K2SnSe2 in P21/c / ML-r2SCAN+rVV10 / predicted electronic band gap: 1.54 eV
TaAl3 in contact with Ge(001) / ML-r2SCAN with HSE06 band edges (remark: this method failed a lab check) / φ_Bn: 0.49 eV